At the ML-r²SCAN + SOC level, K2NaAlP2 (space group No. 72) shows a valence spin splitting of 0.0 meV.

According to ML-r²SCAN + SOC, FrHoS4 (space group No. 125) has a valence spin splitting of 0.0 meV.

According to ML-r²SCAN + SOC, KCeP2S6 (space group P21/c) has a valence spin splitting of 0.0 meV.

According to ML-r²SCAN + SOC, KHfOF3 (space group P21) has a valence spin splitting of 0.5 meV.